Surrogate-model predictions

Formula, Functional, Work of separation [J/m²]
ScAlN2(010) [Pmc21] [wurtzite (10-10)]/PbS(110) [Fm-3m], surrogate r2SCAN+rVV10, 1.3